# Neural-network predictions

Calculations on a Rh/AlN (000$\bar{1}$) stack with ML-r²SCAN yield an interface energy of 2.3 J/m².